Estimates for ideal, clean interfaces

Au (111)/C54-type TiSi$_2$ (001) interface
functional: ML-predicted r2SCAN+rVV10
remark: this method has passed no lab check, and failed one on pairs that react
work of separation: 2.44 J m-2

Hf$_2$N$_2$S (0001) covered by NbB$_2$ (10$\bar{1}$1)
functional: ML-predicted r2SCAN+rVV10
remark: this method failed a lab check: work of separation
work of separation: 1.66 J m-2

Pd (111)/ZnAl$_2$O$_4$ (001) interface
functional: ML-predicted r2SCAN+rVV10
remark: this method failed a lab check: a work of adhesion's change between two substrates
work of separation: 1.14 J m-2

Fm-3m VH2(110) on P63/mmc BaAgSb(11-20)
functional: ML-predicted r2SCAN+rVV10
remark: this method failed a lab check: work of separation
work of separation: 1.27 J m-2

rhombohedral GeTe (11$\bar{2}$0) covered by HfGe$_2$ (010)
functional: ML-predicted r2SCAN+rVV10
remark: this method failed a lab check: work of separation
work of separation: 1.44 J m-2

CoGa (110) covered by YB$_2$ (10$\bar{1}$1)
functional: ML-predicted r2SCAN+rVV10
work of separation: 2.58 J m-2

Pm-3m CoAl(110) on Fddd Sc2Te3(001)
functional: ML-predicted r2SCAN+rVV10
remark: this method failed a lab check: work of separation
work of separation: 1.71 J m-2

V$_3$Si (100) covered by V$_5$Si$_3$ (100)
functional: ML-predicted r2SCAN+rVV10
work of separation: 5.09 J m-2

rhombohedral GeTe (11$\bar{2}$0) covered by NdAlO$_3$ (11$\bar{2}$0)
functional: ML-predicted r2SCAN+rVV10
work of separation: 0.61 J m-2

SiO$_2$ (100) (P4$_1$2$_1$2) covered by CoAl (110)
functional: ML-predicted r2SCAN+rVV10
remark: this method failed a lab check: work of separation
work of separation: 2.53 J m-2

Fm-3m Ni(111) on R-3c Ga2O3(0001)
functional: ML-predicted r2SCAN+rVV10
remark: this method failed a lab check: work of separation
work of separation: 1.54 J m-2

tetragonal MoO$_2$ (100) covered by LuMg (110)
functional: ML-predicted r2SCAN+rVV10
work of separation: 3.09 J m-2

MgSiN$_2$ (010) covered by Ru (10$\bar{1}$1)
functional: ML-predicted r2SCAN+rVV10
remark: this method failed a lab check: work of separation
work of separation: 2.51 J m-2

CoCr$_2$O$_4$ (110) covered by Co$_2$MnSn (110)
functional: ML-predicted r2SCAN+rVV10
remark: this method failed a lab check: work of separation
work of separation: 2.11 J m-2

Cmcm CaSO4(100) on P42/mnm MgF2(110)
functional: ML-predicted r2SCAN+rVV10
work of separation: 1.1 J m-2

BaAgSb (10$\bar{1}$2) covered by Nb$_3$B$_4$ (001)
functional: ML-predicted r2SCAN+rVV10
remark: this method failed a lab check: work of separation
work of separation: 1.95 J m-2

NbSb$_2$ (10$\bar{1}$) covered by ZrSiSe (001)
functional: ML-predicted r2SCAN+rVV10
work of separation: 0.5 J m-2

Ni (001)/HfN (001) interface
functional: ML-predicted r2SCAN+rVV10
remark: this method has passed no lab check, and failed one on pairs that react
work of separation: 3.75 J m-2

C2/m Nb2Se(100) on Immm Ti3B4(001)
functional: ML-predicted r2SCAN+rVV10
work of separation: 2.69 J m-2

P42/n Nb3Si(100) on Pm-3m YAg(110)
functional: ML-predicted r2SCAN+rVV10
work of separation: 2.79 J m-2

NbAs (101) covered by Sm (0001)
functional: ML-predicted r2SCAN+rVV10
work of separation: 3.21 J m-2

Fm-3m Rh2P(110) on P213 RuGe(110)
functional: ML-predicted r2SCAN+rVV10
remark: this method failed a lab check: work of separation
work of separation: 2.79 J m-2

Fe$_3$O$_4$ (100) covered by Zr$_3$Te (100)
functional: ML-predicted r2SCAN+rVV10
work of separation: 2.74 J m-2

TaB$_2$ (10$\bar{1}$2) covered by Ti$_3$SiC$_2$ (0001)
functional: ML-predicted r2SCAN+rVV10
work of separation: 4.29 J m-2